{"formula": "amorphous Si54Al37Ti9 oxide", "xc": "ML-HSE06 hybrid DFT", "remark": "a learned potential made the glass", "predicted gap with tail states [eV]": 4.54}
{"formula": "Sn₂Be₈Mg₂CaP₁₀", "sg": "I4̄", "xc": "ML-HSEsol", "static permittivity": 12.4}
{"formula": "LuNiF₅ (110)", "sg": "Immm", "case": "from the bulk band edges", "xc": "ML-r2SCAN+U", "ionization potential [eV]": 8.51}
{"formula": "MoLaN₃ (011̄2)", "sg": "R3̄c", "xc": "ML-r2SCAN meta-GGA", "work function [eV]": 3.76}
{"formula": "maricite-type sodium cobalt phosphate", "xc": "ML-r2SCAN meta-GGA", "mean electron mass [electron masses]": 24.0}
{"formula": "HfLaSbO₅", "sg": "P1̄", "xc": "ML-r2SCAN meta-GGA", "mean electron mass [electron masses]": 1.11}
{"formula": "MgCa₂BaSi₂O₈", "sg": "P3̄", "case": "Sn on the Si site", "xc": "ML-r2SCAN with HSE06 band edges", "remark": "further charges may be stable", "transition level above valence band (0/-1) [eV]": 5.41}
{"formula": "Ga₃Pt–a-Al₂O₃ interface, with 7 interfacial O atoms per nm²", "xc": "ML-r2SCAN meta-GGA", "remark": "a learned potential made the glass", "unrelaxed work of separation [J/m²]": 2.66}
{"formula": "BiLa₃O₃", "sg": "C2/m", "case": "O antisite on the Bi site", "xc": "ML-r2SCAN with HSE06 band edges", "remark": "further charges may be stable", "transition level above valence band (+1/0) [eV]": 0.29}
{"formula": "Na2ZnH4O4", "sg": "P63mc", "xc": "ML-r2SCAN meta-GGA", "energy of formation [eV per atom]": -1.37}
{"formula": "Be₃SiB₂ (001)", "sg": "P4₂/nmc", "case": "from the bulk band edges", "xc": "ML-HSE06 hybrid DFT", "ionization potential [eV]": 4.71}
{"formula": "ZnPt₂Mg₂Si", "sg": "Ibam", "xc": "ML-r2SCAN meta-GGA", "shear modulus [GPa]": 27.5}
{"formula": "1L-SnS₂/Ru(112̄0) interface", "xc": "ML-r2SCAN+rVV10 with HSE06 band edges", "remark": "this method failed a lab check", "electron barrier [eV]": 0.73}
{"formula": "amorphous SiSeS (atomic ratio Si:Se:S = 23:55:22)", "xc": "ML-r2SCAN+rVV10", "remark": "a learned potential made the glass", "Young's modulus [GPa]": 11.1}
{"formula": "PbMnO₃", "sg": "Pnma", "xc": "ML-r2SCAN+rVV10", "shear modulus [GPa]": 64}
{"formula": "Mn₃TeSe₂", "sg": "Cc", "case": "Se-site vacancy", "xc": "ML-r2SCAN+rVV10 with HSE06 band edges", "remark": "further charges may be stable", "transition level above valence band (0/-1) [eV]": 2.08}
{"formula": "amorphous Si–Ta–Mg–O (14.8 at.% Si, 12.9 at.% Ta, 5.3 at.% Mg and 67.1 at.% O)", "xc": "ML-r2SCAN meta-GGA", "remark": "a learned potential made the glass", "formation energy [eV/atom]": -2.94}
{"formula": "Rh₂TbSi₂", "sg": "I4/mmm", "xc": "ML-r2SCAN meta-GGA", "bulk modulus [GPa]": 168}
{"formula": "AlInZn₃O₆ (112̄0)", "sg": "R3m", "case": "from the bulk band edges", "xc": "ML-HSE06 hybrid DFT", "ionization potential [eV]": 6.78}
{"formula": "Zr₃Al–a-HfO₂ interface", "xc": "ML-r2SCAN meta-GGA", "remark": "a learned potential made the glass; this method failed a lab check", "effective work function [eV]": 3.50}
{"formula": "CdTe/CdTe₀.₉₃₇₅S₀.₀₆₂₅ heterojunction on a (001) CdTe substrate", "xc": "ML-HSE06 + SOC", "remark": "this method failed a lab check", "hole barrier from the first layer into the second [eV]": 0.01}
{"formula": "Al₂BeLiSb₃ (101̄1)", "sg": "P3̄", "xc": "ML-r2SCAN meta-GGA", "ionization potential [eV]": 4.50}
{"formula": "RaBa₃O₄", "sg": "I4̄m2", "case": "O diffusion via vacancies, ion charge: -2, path: the easiest", "xc": "ML-r2SCAN on a learned potential's paths", "migration barrier [eV]": 0.66}
{"formula": "crystalline Ta₃Pb–a-SiO₂ interface", "xc": "ML-r2SCAN meta-GGA", "remark": "a learned potential made the glass", "unrelaxed work of separation [J/m²]": 1.27}